Estimates, from a fitted model

For each compound: ML-estimated band gap [eV]; ML-estimated energy of formation [eV/atom]; ML-estimated Debye temperature [K]; ML-estimated bulk modulus K [GPa]
Ge$_{0.11}$TePb$_{0.89}$ = 0.29 -0.34 171 40.8
K$_{0.79}$Rb$_{0.21}$Na$_{2}$N = 1.26 0.08 243 23.1
Sc0.8In0.2CuCa0.03O2 = 3.46 -2.4 429 147
Sr2Mg0.9Zn0.1TeO6 = 4.35 -2.6 490 140
Rb3Ta2PS11 = 2.25 -1.0 183 17.7
R-3 La2FeAlO6 = 2.41 -3.2 510 183
In$_{0.92}$Ga$_{0.08}$TaO$_{4}$ (P2/c, monoclinic) = 4.66 -2.7 440 196
Bi1.8In0.2Fe4O9 = 2.13 -1.6 372 94